Estimated by a model fitted to DFT

wurtzite GaN, As_Ga–Li_Ga center
functional: surrogate HSE
remark: shallow levels aren't counted
(+1/0) charge transition level above the VBM: 0.47 eV

alpha-quartz SiO2 in P3_221, K_i–Li_i center
functional: estimated HSE
remark: shallow levels aren't counted
(+2/0) charge transition level above the VBM: 5.03 eV

4H-SiC, Ag_Si–As_C center
functional: ML-predicted HSE
remark: shallow levels aren't counted
(+1/0) charge transition level above the VBM: 0.49 eV